Machine-learning estimates, not calculations

α-Al2O3, 1NN complex of Sc on the Al sublattice with substitutional Ge on the Al site / surrogate HSE06 / complex binding energy with E_F at the conduction band's bottom: 0.65 eV
Hf0.5Zr0.5O2 in hafnia's polar orthorhombic form, with Hf and Zr in alternate (001) planes, In_Hf-Mg_Hf complex / estimated HSE06 / binding energy in the neutral charge state: 1.07 eV